Surrogate-model predictions

Within ML-estimated r2SCAN+rVV10, I4/m Ti5Te4(110) on R-3m UO2F2(0001) (remark: this method failed a lab check: work of separation) is found to have a work of separation of 0.7 J/m². cubic YPt3(100) on a spinel ZnRh2O4(100) substrate was studied in ML-estimated r2SCAN+rVV10 (remark: this method failed a lab check: work of separation), where its work of separation equals 3.8 J/m². Within ML-estimated r2SCAN+rVV10, orthorhombic Ni3B(011) on a hexagonal Ru(10-11) substrate is found to have a work of separation of 4.8 J/m². Within ML-estimated r2SCAN+rVV10, Fm-3m TbTe(100) on Fm-3m ZrC(100) is found to have a work of separation of 1 J/m². Within ML-estimated r2SCAN+rVV10, Sc(0001) on MoN(10−10) (δ-MoN structure) (remark: this method has passed no lab check, and failed one on pairs that react) is found to have a work of separation of 3.8 J/m². Fm-3m LaH2(110) on P63/mmc PtSn(10-10) was studied in ML-estimated r2SCAN+rVV10, where its work of separation equals 2.1 J/m². hexagonal Ru(0001) on an orthorhombic Sr3GeO(100) substrate was studied in ML-estimated r2SCAN+rVV10 (remark: this method failed a lab check: work of separation), where its work of separation equals 1.8 J/m². Within ML-estimated r2SCAN+rVV10, rhombohedral NaErS2(0001) on a rhombohedral YOF(0001) substrate is found to have a work of separation of 0.3 J/m². fcc Rh(111) on a trigonal IrGe4(0001) substrate was studied in ML-estimated r2SCAN+rVV10, where its work of separation equals 3.7 J/m². Within ML-estimated r2SCAN+rVV10, orthorhombic MoO3(100) on a cubic Si(111) substrate is found to have a work of separation of 2 J/m². Within ML-estimated r2SCAN+rVV10, fcc Cu(110) on a monoclinic Nb2Se(001) substrate is found to have a work of separation of 1.9 J/m². orthorhombic BiTi8O7(010) on an orthorhombic YGe3(010) substrate was studied in ML-estimated r2SCAN+rVV10, where its work of separation equals 2.1 J/m². Within ML-estimated r2SCAN+rVV10, cubic RuAl(100) on a rhombohedral Sr2NI(10-14) substrate (remark: this method failed a lab check: work of separation) is found to have a work of separation of 2.1 J/m². Within ML-estimated r2SCAN+rVV10, cubic Ir3Ge7(110) on a tetragonal LaCuOSe(100) substrate (remark: this method failed a lab check: work of separation) is found to have a work of separation of 1.3 J/m². hexagonal Nb3Te4(10-10) on a rhombohedral RbDyO2(10-14) substrate was studied in ML-estimated r2SCAN+rVV10 (remark: this method failed a lab check: work of separation), where its work of separation equals 1.1 J/m². antifluorite K2Te(110) on an orthorhombic SrSnO3(001) substrate was studied in ML-estimated r2SCAN+rVV10, where its work of separation equals 0.8 J/m². Within ML-estimated r2SCAN+rVV10, R-3 Pd20Te7(11-20) on Im-3m Na(110) is found to have a work of separation of 1.5 J/m². orthorhombic CoB(110) on a cubic InP(100) substrate was studied in ML-estimated r2SCAN+rVV10 (remark: this method failed a lab check: work of separation), where its work of separation equals 3 J/m². Pm-3m Po(100) on Cmcm Fe3Al2Si4(021) was studied in ML-estimated r2SCAN+rVV10, where its work of separation equals 1.4 J/m². orthorhombic ScGe(111) on an ε-GaSe(0001) substrate was studied in ML-estimated r2SCAN+rVV10 (remark: this method failed a lab check: work of separation), where its work of separation equals 0.4 J/m². Within ML-estimated r2SCAN+rVV10, P-62m Pd2Si(0001) on I4/mmm TiAl3(112) is found to have a work of separation of 3.1 J/m². I41md NbP(001) on P6422 TaSi2(10-11) was studied in ML-estimated r2SCAN+rVV10, where its work of separation equals 4 J/m². Within ML-estimated r2SCAN+rVV10, hexagonal NiSb(10-10) on a cubic CaS(100) substrate (remark: this method failed a lab check: work of separation) is found to have a work of separation of 0.4 J/m². Within ML-estimated r2SCAN+rVV10, pyrochlore Bi2Ru2O7(111) on a rhombohedral InSe(0001) substrate (remark: this method failed a lab check: work of separation) is found to have a work of separation of 0.4 J/m². cubic NbC(100) on a cubic BeSe(100) substrate was studied in ML-estimated r2SCAN+rVV10 (remark: this method failed a lab check: work of separation), where its work of separation equals 1.2 J/m². Within ML-estimated r2SCAN+rVV10, Pm-3m FeCo(110) on Pm-3m LuMg(100) is found to have a work of separation of 3.4 J/m². Within ML-estimated r2SCAN+rVV10, monoclinic CuAl(001) on a cubic LaS(100) substrate is found to have a work of separation of 1.7 J/m². Within ML-estimated r2SCAN+rVV10, orthorhombic ScSi(111) on a tetragonal Y2BiO2(001) substrate is found to have a work of separation of 1.8 J/m². Within ML-estimated r2SCAN+rVV10, Co(0001) on W-ended W2B(001) (CuAl2 structure) (remark: this method has passed no lab check, and failed one on pairs that react) is found to have a work of separation of 5.6 J/m². Within ML-estimated r2SCAN+rVV10, orthorhombic SrSi6N8(100) on an α-ThSiO4(110) substrate is found to have a work of separation of 1.8 J/m². Within ML-estimated r2SCAN+rVV10, cubic FeRh(100) on a cubic Ni3Ge(110) substrate is found to have a work of separation of 4.5 J/m². cubic Mo3Ga(110) on a tetragonal SrMoO4(112) substrate was studied in ML-estimated r2SCAN+rVV10 (remark: this method failed a lab check: work of separation), where its work of separation equals 1.5 J/m².